In place of calculations or measurements, all entries below give a machine-learned model's estimate of what the named method would yield. Some random noise has been added.

If you need the dopant segregation energy (positive if the dopant prefers the semiconductor interior to every interface site) for the F_i defect at the interface that Si (110) forms with WGe₂ (remark: an idealized interface), ML-estimated DFT (r2SCAN) gives -1.5 eV.
Estimated segregation energy (final minus initial energy as the dopant leaves the semiconductor interior for the best interface site) for the Tl/Ge (110) heterointerface hosting the Au_i defect (remark: an idealized interface) (ML-estimated DFT (r2SCAN)): about -2.7 eV.
The table lists the ML-estimated DFT (r2SCAN) segregation energy per atom (most stable interface position minus a position inside the semiconductor) for a single titanium interstitial at the interface of Si (100) with an overlayer of NiGe (remark: an idealized interface) as about -1.76 eV.
For selenium substituting for Si at the interface that Si (100) forms with VH₂ (remark: an idealized interface), we find the ML-estimated DFT (r2SCAN) bulk-to-interface segregation energy to be -2.6 eV.
For the TaSi₂/Ge (111) interface with interstitial lithium (remark: an idealized interface), we find the ML-estimated DFT (r2SCAN) bulk-to-interface segregation energy to be -0.4 eV.
The short answer is that the ML-estimated DFT (r2SCAN) interfacial segregation energy (energy at the preferred interface site, taking the semiconductor interior as zero) for a single oxygen interstitial at the plane of contact between Ta₂AlC and Si (111) (remark: an idealized interface) is about -0.3 eV.
When zinc occupying one Si site located at the Si (111)/Sr boundary (remark: an idealized interface) is treated with ML-estimated DFT (r2SCAN), the solute segregation energy (energy with the dopant at its preferred interface site less that with it in the semiconductor) is -1.57 eV.
According to ML-estimated DFT (r2SCAN), the interface segregation energy for the Be_Si substitutional defect at the plane of contact between Y₅Ge₃ and Si (100) (remark: an idealized interface) equals -2.11 eV.
ML-estimated DFT (r2SCAN) puts the interfacial segregation energy (energy at the preferred interface site, taking the semiconductor interior as zero) for the N_i defect at the interface between ErSb (rock salt) and Si (110) (remark: an idealized interface) at -2.6 eV.
The ML-estimated DFT (r2SCAN) prediction for the dopant segregation energy (best interface site relative to the semiconductor interior, negative if the interface is preferred) of an interstitial tungsten atom at the Si (100) face beneath a layer of a-Al₂Ti₂O₇ (remark: an idealized interface; a learned potential made the glass) is about 0.09 eV.
For a system consisting of the N_i defect at the interface that Si (100) forms with TiPdGe (relaxed from COD 8102974) (remark: an idealized interface), the ML-estimated DFT (r2SCAN) interfacial segregation energy is -2.1 eV.
The ML-estimated DFT (r2SCAN) prediction for the best-site segregation energy of an interface between Ir (fcc) and Si (110) containing an extra platinum atom between lattice sites (remark: an idealized interface) is about -1.48 eV.
Result for an interstitial manganese atom in the interfacial region of Ir/Si (110) (remark: an idealized interface), ML-estimated DFT (r2SCAN) level, dopant segregation energy (positive if the dopant prefers the semiconductor interior to every interface site): -2.00 eV.
Within the ML-estimated DFT (r2SCAN) approximation, the segregation energy (dopant energy at the best interface site minus that inside the semiconductor) for one arsenic atom in place of a host Si atom in the interfacial region of Pd₂Ge/Si (111) (remark: an idealized interface) takes the value -0.6 eV.
With ML-estimated DFT (r2SCAN), the segregation energy for indium on the Ge sublattice in the interfacial region of a-Sc₀.₉Si₀.₁O₁.₅₅/Ge (100) (remark: an idealized interface; a learned potential made the glass) is -0.6 eV.
The table lists the ML-estimated DFT (r2SCAN) segregation energy (best interface site versus semiconductor bulk, negative values favour pile-up) for the Ta_i defect sitting between the V₂Ga₅ (relaxed from COD 9008112) film and the SiGe (100) surface (remark: an idealized interface) as about -1.9 eV.
Q: What is the ML-estimated DFT (r2SCAN) interfacial segregation energy (energy at the preferred interface site, taking the semiconductor interior as zero) for zinc occupying one Si site at the ErZn₁₂ (relaxed from COD 1524775)/SiGe (110) interface (remark: an idealized interface)? A: -1.22 eV.
